Q: What does ML-r2SCAN give for a (1 0 0)-oriented surface of HfY7N8 [Fm-3m]?
A: The surface energy σ is 1.20 J m-2.

Q: What does ML-r2SCAN+rVV10 give for amorphous Ga30Sb4Te66 (remark: a learned potential made the glass)?
A: The modulus of elasticity is 25.3 GPa.

Q: What does ML-r2SCAN give for the (010) surface of GaN [Cmcm]?
A: The H adsorption energy (r2SCAN) is 0.12 eV.

Task: estimate the ML-r2SCAN result for CaHf2 [C2/c].
Answer: predicted VBM–CBM gap 0.00 eV

Task: estimate the ML-HSE06 + spin-orbit coupling result for the Si1−xGex (x = 0.78125)/Si1−xGex (x = 0.9375) heterojunction on a (001) Si0.25Ge0.75 substrate (remark: this method failed a lab check).
Answer: valence-band edge of Si0.21875Ge0.78125 above that of Si0.0625Ge0.9375 -0.16 eV

Task: estimate the ML-r2SCAN+rVV10 result for Mg9H18C4O19 [Cm].
Answer: effective hole mass 13.9 m₀

Q: What does ML-r2SCAN+rVV10 give for R-3m Y2C(0001) on Fm-3m CaF2(111) (remark: this method failed a lab check)?
A: The ideal work of separation (W_sep) is 0.75 J m-2.

Q: What does ML-r2SCAN give for the (111) surface of Zr3CuBPt2Rh [P42/m]?
A: The surface energy σ is 1.90 J m-2.

Task: estimate the ML-r2SCAN+rVV10 with HSE06 band edges result for P42/mnm IrO2(101) on R-3m KNdTe2(0001) (remark: this method failed a lab check; 4f levels left out).
Answer: electron injection barrier 1.81 eV

Q: What does ML-r2SCAN give for a (1 0 2)-oriented surface of MgZn8Cd7Si16As32 [I-4]?
A: The surface energy σ is 0.69 J m-2.

Task: estimate the ML model of a dielectric-dependent hybrid + spin-orbit coupling result for Ba0.5Sr0.5Hf0.25Ti0.75O3/SrSn0.5Ti0.5O3 on Sr0.5Pb0.5SnO3(001) (remark: this method failed a lab check).
Answer: valence-band edge of Ba0.5Sr0.5Hf0.25Ti0.75O3 above that of SrSn0.5Ti0.5O3 0.43 eV

Q: What does ML-r2SCAN give for crystalline Nb3Cr on top of amorphous ZrO2, with 2 interfacial O atoms per nm² (remark: a learned potential made the glass; this method failed a lab check)?
A: The effective work function of the metal on the dielectric is 3.70 eV.

Task: estimate the ML-r2SCAN result for FePd4N5 [P-4].
Answer: unscreened plasma frequency 2.83 eV

Task: estimate the ML-r2SCAN+rVV10 result for the (2-1-13) surface of HfH3I2Cl11 [R-3].
Answer: surface energy σ 0.16 J m-2

Task: estimate the ML-r2SCAN result for a (0 1 1)-oriented surface of V4MoFe3 [Pmmm].
Answer: work function 3.92 eV

Q: What does ML-r2SCAN give for AcLaY4Pu2O16 [P3m1]?
A: The effective hole mass is 3.8 m₀.

Q: What does ML-r2SCAN give for KSbS3 [Pnma]?
A: The shear modulus G is 12.9 GPa.

Task: estimate the ML-r2SCAN result for a (1 0 0)-oriented surface of LiNiSi [Pnma].
Answer: surface energy σ 1.05 J m-2

Task: estimate the ML-r2SCAN result for a (0001)-oriented surface of NiTi3S6 [P-31c].
Answer: F adsorption energy (r2SCAN) 0.31 eV

Q: What does ML-r2SCAN, quasi-harmonic to first order give for Zr2Rh6B [Fm-3m]?
A: The mean linear thermal expansion coefficient at 300 K from r2SCAN is 7.8 ppm/°C.

Q: What does ML-r2SCAN+rVV10 give for the (110) surface of ZnGe4P2 [I41/amd]?
A: The surface energy σ is 1.00 J m-2.

Task: estimate the ML-HSE06 result for the (001) surface of BaMoRhF10 [P-1] (from the bulk band edges).
Answer: IP 8.50 eV

Q: What does ML-r2SCAN give for Ti4Mn4Fe5Ni3 [I-4]?
A: The B_0 is 137 GPa.

Task: estimate the ML-RPBE result for the (010) surface of CdSb28Te23O21 [Pmc21].
Answer: DFT-RPBE adsorption energy E_ads of H -0.02 eV